{"compound": "Zr3AlC", "space_group": "Pm-3m", "method": "ML-DFT (r2SCAN)", "incompressibility K [GPa]": 141}
{"compound": "NbFeCu", "space_group": "Pnma", "method": "ML-DFT (r2SCAN)", "incompressibility K [GPa]": 158}
{"compound": "Pt2Ge3", "space_group": "Cmme", "method": "ML-r2SCAN+rVV10", "incompressibility K [GPa]": 139}
{"compound": "BaCa2As2", "space_group": "P-3m1", "method": "ML-r2SCAN+rVV10", "incompressibility K [GPa]": 40}
{"compound": "CaNb5O8", "space_group": "P4/m", "method": "ML-DFT (r2SCAN)", "incompressibility K [GPa]": 184}
{"compound": "Ba2MgLaSe4", "space_group": "P2/m", "method": "ML-r2SCAN+rVV10", "incompressibility K [GPa]": 51}
{"compound": "Pa3BiSiS7", "space_group": "P63", "method": "ML-DFT (r2SCAN)", "incompressibility K [GPa]": 57}
{"compound": "Ba4Al7Cu12Pt5", "space_group": "P4/mmm", "method": "ML-DFT (r2SCAN)", "incompressibility K [GPa]": 73}
{"compound": "ZrPdSc", "space_group": "P63/mmc", "method": "ML-DFT (r2SCAN)", "incompressibility K [GPa]": 111}
{"compound": "Sr(H2SO4)2(HSO4)2", "space_group": "P-1", "method": "ML-r2SCAN+rVV10", "incompressibility K [GPa]": 20}
{"compound": "ordered Ta0.5Nb0.5In7", "space_group": "P-6m2", "method": "ML-DFT (r2SCAN)", "incompressibility K [GPa]": 59}
{"compound": "BaPdF6", "space_group": "P-31c", "method": "ML-DFT (r2SCAN)", "incompressibility K [GPa]": 45}
{"compound": "SrTa5", "space_group": "P6/mmm", "method": "ML-DFT (r2SCAN)", "incompressibility K [GPa]": 113}
{"compound": "ordered LaMg0.5Zn1.5", "space_group": "Cmcm", "method": "ML-DFT (r2SCAN)", "incompressibility K [GPa]": 49}
{"compound": "AuGaS2", "space_group": "I-42d", "method": "ML-r2SCAN+rVV10", "incompressibility K [GPa]": 79}
{"compound": "Mg(H2SO4)2(HSO4)2", "space_group": "P-1", "method": "ML-r2SCAN+rVV10", "incompressibility K [GPa]": 20}
{"compound": "Ru3Zn2", "space_group": "P-1", "method": "ML-DFT (r2SCAN)", "incompressibility K [GPa]": 218}
{"compound": "Sc2RhCd", "space_group": "P4/mmm", "method": "ML-DFT (r2SCAN)", "incompressibility K [GPa]": 95}
{"compound": "SrLa2NiS2", "space_group": "P-3m1", "method": "ML-DFT (r2SCAN)", "incompressibility K [GPa]": 61}
{"compound": "BaLi2Nb3RuO6", "space_group": "Pnma", "method": "ML-DFT (r2SCAN)", "incompressibility K [GPa]": 168}
{"compound": "Gd6ZrTePtS", "space_group": "P4mm", "method": "ML-DFT (r2SCAN)", "incompressibility K [GPa]": 62}
{"compound": "LaMg3Ga2", "space_group": "Immm", "method": "ML-DFT (r2SCAN)", "incompressibility K [GPa]": 52}
{"compound": "Y6Mg3Ni", "space_group": "R-3m", "method": "ML-DFT (r2SCAN)", "incompressibility K [GPa]": 43}
{"compound": "BaAlFe2P4O16", "space_group": "C2/c", "method": "ML-r2SCAN+U", "incompressibility K [GPa]": 68}
{"compound": "LaRu2CrC", "space_group": "P-3m1", "method": "ML-DFT (r2SCAN)", "incompressibility K [GPa]": 154}
{"compound": "Y10Ir8PdRh", "space_group": "P4/mmm", "method": "ML-DFT (r2SCAN)", "incompressibility K [GPa]": 134}
{"compound": "K5Cr3F14", "space_group": "P21/c", "method": "ML-r2SCAN+U", "incompressibility K [GPa]": 35}
{"compound": "YTc2Si", "space_group": "Cmcm", "method": "ML-DFT (r2SCAN)", "incompressibility K [GPa]": 152}
{"compound": "LaMnGe", "space_group": "P-62m", "method": "ML-DFT (r2SCAN)", "incompressibility K [GPa]": 67}
{"compound": "K2TlVO4", "space_group": "Pmmn", "method": "ML-DFT (r2SCAN)", "incompressibility K [GPa]": 33}
{"compound": "Mg3Ga8Al2Sn3P16", "space_group": "Pmn21", "method": "ML-DFT (r2SCAN)", "incompressibility K [GPa]": 75}
{"compound": "La5Au4Al", "space_group": "R3m", "method": "ML-DFT (r2SCAN)", "incompressibility K [GPa]": 60}